## Ho6AsO12 (R-3, no. 148)
ML-r²SCAN results
E_f: -3.31 eV per atom

## GaAs1−xSbx (x = 0.5)/InxGa1−xP (x = 0.8125) (substrate: Zn0.125Cd0.875Se(001))
ML-HSE06 with spin–orbit coupling results
remark: this method failed a lab check
conduction-band edge of In0.8125Ga0.1875P above that of GaAs0.5Sb0.5: -0.03 eV

## (10-12) FeCuGa surface (P63/mmc, no. 194)
ML-r²SCAN results
γ_surf: 1.47 J m⁻²

## (0001) LaMgB2Ir2Pd2 surface (P3m1, no. 156)
ML-r²SCAN results
γ_surf: 1.39 J m⁻²

## film of a-Ga0.6Tm0.4O1.5 on GaN
ML-r2SCAN with hybrid band edges results
remark: a learned potential made the glass; this method failed a lab check; 4f levels left out
conduction-band edge of Ga0.6Tm0.4O1.5 above that of GaN: 0.83 eV

## La2Ni3 (Cmce)
ML-r2SCAN, from the Fermi surface results
mean plasma energy ħω_p: 2.54 eV

## Ag2MgGeO4 (I-4), neutral O vacancy, O-rich
ML-r²SCAN results
formation energy: 3.29 eV

## K2Tl3NpS6 (P21/c, no. 14)
ML-r2SCAN+rVV10 results
K0: 28.2 GPa

## Sc4RhZn3 (Im-3m), (411) surface
ML-r²SCAN results
γ_surf: 1.57 J m⁻²

## melt-quenched amorphous Si-Sr-Mg-O-N (cation ratio Si:Sr:Mg = 43:42:15, N/(N+O) = 0.14)
an ML model of a learned potential results
density ρ: 3.58 g cm⁻³

## Zn0.0625Cd0.9375Te/Hg0.375Cd0.625S0.25Te0.75 on CdTe(001)
ML-HSE06 with spin–orbit coupling results
remark: this method failed a lab check
valence-band edge of Zn0.0625Cd0.9375Te above that of Hg0.375Cd0.625S0.25Te0.75: -0.12 eV

## LuB2/Ge (110) interface
ML-r²SCAN results
energy per unit interface area: 0.99 J m⁻²

## a-Ni–Zr (61 at.% Ni and 39 at.% Zr)
ML-r²SCAN results
remark: a learned potential made the glass; the modulus is about 15% above a fully relaxed glass's
Young modulus: 98 GPa

## TiNb2Mn (I4/mmm, no. 139)
ML-r²SCAN results
E_f: 0.02 eV per atom

## (101) PbLa2Bi2Te3 surface (P4/nmm, no. 129)
ML-r2SCAN+rVV10 results
work function: 4.17 eV

## PbZn7Se8 (F-43m, no. 216), antisite zinc on the selenium sublattice
ML-HSE results
remark: further charges may be stable
(0/-1) thermodynamic transition level above the valence band edge: 1.38 eV

## InTe (100)/AlF3 (10-11) stack
ML-r2SCAN+rVV10 with HSE06 band edges results
remark: this method failed a lab check
Schottky barrier height for electrons: 2.41 eV

## (102) CsHfP surface (Pnma, no. 62)
ML-r2SCAN+rVV10 results
γ_surf: 0.35 J m⁻²

## amorphous Nb86Al14 oxide
ML-r2SCAN with HSE06's shift results
remark: a learned potential made the glass; this method failed a lab check
estimated Tauc optical gap: 4.21 eV

## Ba4CaO5 (C2/m, no. 12), neutral missing oxygen atom, O-rich
ML-r²SCAN results
formation energy: 5.94 eV

## Ca2V3O8 (C2/m, no. 12)
ML-r²SCAN results
shear modulus of elasticity: 56 GPa

## KTa2Sn3O5F13 (P21/c)
ML-r²SCAN results
K0: 33.6 GPa

## AlAs1−xSbx (x = 0.875)/InAs1−xPx (x = 0.5) (substrate: GaSb(001))
ML-HSE06 with spin–orbit coupling results
remark: this method failed a lab check
valence-band edge of AlAs0.125Sb0.875 above that of InAs0.5P0.5: 0.24 eV

## Sr4AuZn3 (Pmm2, no. 25)
ML-r²SCAN results
estimated Eg: 0.00 eV